Machine-learning estimates, not calculations

formula & symmetry & case & method & remark & result \\
\hline
InGaZnO4 & P2/m & F on O's site next to Sc on In's site, an ordered alloy & ML-predicted DFT-HSE06 & - & pair binding energy for (F(O)-Sc(In))• formed from F(O)• + Sc(In)× (positive means attraction) 0.13 eV \\
ordered Hf₀.₅Zr₀.₅O₂ & Pc, No. 7 & (Oᵢ + Mg(Hf)) complex, alloy in an ordered configuration & ML-predicted DFT-HSE06 & - & pair binding energy for E_F = E_v + E_g/2 (positive means attraction) -0.12 eV \\
rhombohedral LAO & - & Iᵢ diffusion, q = -1 & estimated DFT-HSE06 & - & migration barrier 1.24 eV \\
monoclinic zirconium dioxide & P2₁/c, No. 14 & (Mg(Zr) + Li(Zr)) complex & surrogate DFT-HSE06 & shallow levels aren't counted & E_CBM - E(0/-1) 4.15 eV \\
2H-tungsten disulfide & P6₃/mmc, No. 194 & (Feᵢ + O(S)) complex & ML-estimated DFT-HSE06 & - & pair binding energy for neutral pair from neutral constituents (positive means attraction) 0.11 eV \\
zinc-blende Si₀.₅Ge₀.₅ & - & (Crᵢ + Ga(Si)) complex, alloy in an ordered configuration & ML-DFT-HSE06 & - & pair binding energy for p-type limit, E_F = E_v (positive means attraction) 0.82 eV \\
zinc-blende boron nitride & - & (Clᵢ + V(N)) complex & estimated DFT-HSE06 & shallow levels aren't counted & E(+2/+1) - E_VBM 2.21 eV \\
rutile germania & P4₂/mnm, No. 136 & (Sc(Ge) + N(O)) complex & ML-predicted DFT-HSE06 & - & pair binding energy for (N(O)-Sc(Ge))•• formed from N(O)••• + Sc(Ge)′ (positive means attraction) 1.76 eV \\